In3CdAsS4 (P1, triclinic) | ML-r2SCAN meta-GGA | optical permittivity ε_opt 6.36